Estimates for ideal, clean interfaces

surrogate r2SCAN+rVV10 gives Im-3m Ta(100) on R-3m TlSbTe2(10-14) (remark: this method failed a lab check: work of separation) a work of separation per unit area of 2.98 J m⁻².
surrogate r2SCAN+rVV10 predicts that Ta$_2$Te$_3$ (20$\bar{1}$) (C2/m) on NbGa$_3$ (112) (I4/mmm) has a work of separation per unit area of 0.82 J m⁻².
surrogate r2SCAN+rVV10 gives W (110) (Im$\bar{3}$m) on HgIn (01$\bar{1}$2) (R$\bar{3}$m) a work of separation per unit area of 2.66 J m⁻².
surrogate r2SCAN+rVV10 predicts that a RuAl (110)/Si$_3$N$_4$ (0001) (β-silicon nitride type) stack (remark: this method failed its lab check) has an interface separation energy of 2.54 J m⁻².
surrogate r2SCAN+rVV10 gives Pm-3m SrHg(110) on Fm-3m Al(100) a work of separation per unit area of 1.63 J m⁻².
surrogate r2SCAN+rVV10 gives Au (110) (Fm$\bar{3}$m) on Hf$_5$Ge$_3$ (10$\bar{1}$1) (P6$_3$/mcm) a work of separation per unit area of 3.63 J m⁻².
surrogate r2SCAN+rVV10 predicts that FeNi$_3$ (111) (Pm$\bar{3}$m) on La (0001) (P6$_3$/mmc) has a work of separation per unit area of 3.41 J m⁻².
surrogate r2SCAN+rVV10 gives I4/mcm CoSn2(101) on P-31m Li2ZrF6(20-21) (remark: this method failed a lab check: work of separation) a work of separation per unit area of 0.18 J m⁻².
surrogate r2SCAN+rVV10 gives PbSe (100) (Fm$\bar{3}$m) on YNiBi (100) (F$\bar{4}$3m) a work of separation per unit area of 1.54 J m⁻².
surrogate r2SCAN+rVV10 gives C2/m NbSb2(10-1) on Pm-3n Mo3Si(100) a work of separation per unit area of 2.6 J m⁻².
surrogate r2SCAN+rVV10 gives CdSnP$_2$ (100) (I$\bar{4}$2d) on CuAlO$_2$ (01$\bar{1}$2) (R$\bar{3}$m) a work of separation per unit area of 0.57 J m⁻².
surrogate r2SCAN+rVV10 predicts that Sn (101) (I4$_1$/amd) on ZnSe (110) (F$\bar{4}$3m) (remark: this method failed a lab check: work of separation) has a work of separation per unit area of 0.47 J m⁻².
surrogate r2SCAN+rVV10 predicts that Na (100) (Im$\bar{3}$m) on Ti$_3$AlC (100) (Pm$\bar{3}$m) has a work of separation per unit area of 0.94 J m⁻².
surrogate r2SCAN+rVV10 predicts that Pt(111) on MgB-ended MgB2(10−14) (aluminium diboride structure) (remark: this method has passed no lab check, and failed one on pairs that react) has an interface separation energy of 3.75 J m⁻².
surrogate r2SCAN+rVV10 gives Mo (100) (Im$\bar{3}$m) on NdTe (100) (Fm$\bar{3}$m) a work of separation per unit area of 2.53 J m⁻².
surrogate r2SCAN+rVV10 predicts that Fm-3m Ag(110) on P63/mmc Li3P(0001) (remark: this method failed a lab check: work of separation) has a work of separation per unit area of 1.04 J m⁻².
surrogate r2SCAN+rVV10 gives TiGe$_2$ (111) (Fddd) on TaON (111) (P2$_1$/c) (remark: this method failed a lab check: work of separation) a work of separation per unit area of 1.02 J m⁻².
surrogate r2SCAN+rVV10 predicts that BeS (110) (F$\bar{4}$3m) on CaO$_2$ (001) (I4/mmm) has a work of separation per unit area of 0.8 J m⁻².
surrogate r2SCAN+rVV10 predicts that Cmcm VB(010) on F-43m GaN(110) (remark: this method failed a lab check: work of separation) has a work of separation per unit area of 3.66 J m⁻².
surrogate r2SCAN+rVV10 predicts that P213 RhSi(110) on F-43m YNiBi(110) (remark: this method failed a lab check: work of separation) has a work of separation per unit area of 2.49 J m⁻².
surrogate r2SCAN+rVV10 predicts that Ga (111) (Cmce) on Nb$_3$Te$_4$ (10$\bar{1}$0) (P6$_3$/m) has a work of separation per unit area of 1.25 J m⁻².
surrogate r2SCAN+rVV10 gives La(001) on Nb-ended NbB2(0001) (aluminium diboride structure) (remark: this method has passed no lab check, and failed one on pairs that react) an interface separation energy of 2.93 J m⁻².
surrogate r2SCAN+rVV10 predicts that a Tl (0001)/delafossite-structured PtCoO$_2$ (01$\bar{1}$2) stack (remark: this method has passed no lab check, and failed one on pairs that react) has an interface separation energy of 1.31 J m⁻².
surrogate r2SCAN+rVV10 gives Fm-3m TaN(100) on R-3m KErTe2(10-14) (remark: this method failed a lab check: work of separation) a work of separation per unit area of 0.99 J m⁻².